Machine-learning estimates for materials that may not exist.

Formula & Space group & Case & Method & Remark & Result \\
\hline
FePt(001) (P4/mmm)/CdS(10$\bar{1}$0) (P6$_3$mc) stack & - & - & ML-r²SCAN+rVV10 & this method failed a lab check & work per unit area to separate the interface into two free surfaces 1.84 J/m^2 \\
trigonal Fe$_4$CoGa(11$\bar{2}$1) surface & P3m1, No. 156 & - & ML-r2SCAN & - & WF 4.30 eV \\
amorphous Ge65Ti26Ba9 oxide & - & - & ML-r²SCAN with HSE06's shift & a learned potential made the glass; this method failed a lab check & estimated Tauc gap 4.64 eV \\
face-centered cubic palladium & - & isolated La solute atom & ML-r2SCAN & - & impurity solution energy relative to its pure element -2.61 eV \\
alpha-elemental chromium & - & isolated Ba solute atom & ML-r2SCAN & - & impurity solution energy relative to its pure element 6.54 eV \\
ScPd8Ag2 & C2/m & - & ML-r2SCAN & - & unscreened plasma frequency 3.61 eV \\
BaTi0.5Ge0.5O3/AgNbO3 on BaTiO3(001) & - & - & an ML model of a dielectric-dependent hybrid + spin-orbit coupling & this method failed a lab check & E$_v$(first layer) - E$_v$(second layer) -0.67 eV \\
Si10H8F2S2 & P-1 & - & ML-r²SCAN+rVV10 & - & electron effective mass 0.73 m0 \\
triclinic C$_{16}$H$_{24}$Ag$_2$N$_2$O$_{10}$ & P$\bar{1}$, No. 2 & - & ML-r²SCAN+rVV10 & - & effective mass (holes) 8.7 m0 \\
a-Te$_{68}$In$_{16}$Ge$_{10}$S$_6$ & - & - & ML-r2SCAN & a learned potential made the glass & dielectric constant κ (static) 29.0 \\
a-Se$_{58}$As$_{42}$ & - & - & ML-r²SCAN+D3 & a learned potential made the glass & energy of formation -0.02 eV/atom \\
trigonal Eu$_3$O(OH)$_4$ & P$\bar{3}$m1, No. 164 & - & ML-r²SCAN+U & - & effective mass (holes) 16.8 m0 \\
β-Al$_{0.5}$In$_{0.25}$Ga$_{1.25}$O$_3$/β-(Al$_{0.625}$Ga$_{0.375}$)$_2$O$_3$ heterojunction, coherently strained to (010)-oriented β-Al$_{1.5}$Ga$_{0.5}$O$_3$ & - & - & an ML model of a dielectric-dependent hybrid + spin-orbit coupling & this method failed a lab check & E$_c$(second layer) - E$_c$(first layer) 1.23 eV \\
tetragonal Cd$_2$TeS & P$\bar{4}$m2, No. 115 & - & ML-r²SCAN+rVV10 & - & mean linear CTE at 300 K 4.0 ppm/K \\
orthorhombic Fe$_2$PdAl$_3$ & Pmmm, No. 47 & - & ML-r2SCAN & - & unscreened plasma frequency 2.95 eV \\
NaTaO$_3$/SrSnO$_3$ heterojunction, coherently strained to (001)-oriented KNbO$_3$ & - & - & an ML model of a dielectric-dependent hybrid + spin-orbit coupling & this method failed a lab check & E$_v$(first layer) - E$_v$(second layer) 0.51 eV \\
monoclinic Tl$_2$PuSe$_3$ & C2/m, No. 12 & Li at the Se position (LiSe), in the growth limit that most favours this defect & ML-r²SCAN with HSE06 band edges & further charges may be stable & formation energy with the Fermi level at midgap 1.09 eV \\
a-Te$_{46}$In$_{33}$Ge$_{21}$ & - & - & ML-r²SCAN with HSE06's shift & a learned potential made the glass; this method failed a lab check & estimated Tauc gap 0.36 eV \\
a-Al$_2$O$_3$–SiO$_2$–Sc$_2$O$_3$–Ta$_2$O$_5$ (52.5 mol% Al$_2$O$_3$, 30.5 mol% SiO$_2$, 14.4 mol% Sc$_2$O$_3$, 2.5 mol% Ta$_2$O$_5$) & - & - & an ML model of a learned potential & - & specific mass 3.15 g/cc \\
cubic cobalt monoboride(100) surface & Pm$\bar{3}$m, No. 221 & - & ML-PBEsol & - & E$_{surf}$ 2.86 J/m^2 \\
tetragonal AgGa$_4$AlSe$_8$ & P$\bar{4}$2m, No. 111 & - & ML-r²SCAN and r²SCAN+rVV10 & - & optical dielectric constant 6.90 \\
GaAs0.4375Sb0.5625/MgS0.8125Se0.1875 on ZnTe(001) & - & - & ML-HSE06 + spin-orbit coupling & this method failed a lab check & E$_c$(second layer) - E$_c$(first layer) 0.74 eV \\
tetragonal YPtAs$_2$(103) surface & P4/nmm, No. 129 & - & ML-r²SCAN+rVV10 & - & WF 4.32 eV \\
orthorhombic Na$_2$CuAlAs$_2$ & Ibam, No. 72 & - & ML-r²SCAN and r²SCAN+rVV10 & - & optical dielectric constant 8.9 \\